A fitted model's guesses.

Q: What does ML-r2SCAN+rVV10 give for a-Y74Ge11As10Si5 (remark: a learned potential made the glass)?
A: The mass per unit volume is 4.75 g/cm3.

Q: What does ML-r²SCAN give for a-Zr48Co47Si5 (remark: a learned potential made the glass)?
A: The mass per unit volume is 7.40 g/cm3.

Q: What does ML-r2SCAN+rVV10 give for amorphous Sn56Zn20Zr12Se12 oxide (remark: a learned potential made the glass)?
A: The mass per unit volume is 6.04 g/cm3.

Task: estimate the ML-r2SCAN+rVV10 result for non-crystalline B2O3-MgO (molar ratio 47.1:52.9) (remark: a learned potential made the glass).
Answer: mass per unit volume 2.41 g/cm3

Q: What does ML-r2SCAN+rVV10 give for non-crystalline Y2O3-TiO2-SiO2 (molar ratio 50.4:33.1:16.5) (remark: a learned potential made the glass)?
A: The mass per unit volume is 4.71 g/cm3.

Q: What does ML-r²SCAN give for a-Ti56Y44 (remark: a learned potential made the glass)?
A: The mass per unit volume is 4.45 g/cm3.

Q: What does ML-r²SCAN give for a-Cu71La29 (remark: a learned potential made the glass)?
A: The mass per unit volume is 7.47 g/cm3.

Q: What does ML-r2SCAN+rVV10 give for non-crystalline S57Te33Ge10 (remark: a learned potential made the glass)?
A: The mass per unit volume is 3.75 g/cm3.